Approximate values from a learned model for materials that may not exist (not calculations).

Q: What does ML-r2SCAN give for a neutral V(N) center in Zr₅C₃N₂ (space group R3̄m) (N-rich)?
A: The defect formation energy is 3.43 eV.

Task: estimate the ML-r2SCAN result for a neutral Ni vacancy in Ni4IrO6 (space group R-3c) (Ni-rich).
Answer: defect formation energy 1.28 eV

Q: What does ML-r2SCAN give for a neutral V(Nb) center in NbGe (space group Cmcm) (Nb-rich)?
A: The defect formation energy is 1.07 eV.

Q: What does ML-r2SCAN+U give for a neutral O vacancy in Sr2CoTeO6 (space group P-1) (O-rich)?
A: The defect formation energy is 3.53 eV.

Task: estimate the ML-r2SCAN result for a neutral V(Al) center in Ca₂Al₁₀Se₁₇ (space group Aem2) (Al-rich).
Answer: defect formation energy 3.89 eV

Task: estimate the ML-r2SCAN result for a neutral V(Hf) center in Hf₃MoN₄ (space group Imm2) (Hf-rich).
Answer: defect formation energy 2.97 eV

Q: What does ML-r2SCAN give for a neutral V(N) center in NiGa₄N₅ (space group P4̄m2) (N-rich)?
A: The defect formation energy is 0.49 eV.

Q: What does ML-r2SCAN give for a neutral V(N) center in PtSc₆N₄ (space group I4/mmm) (N-rich)?
A: The defect formation energy is 4.28 eV.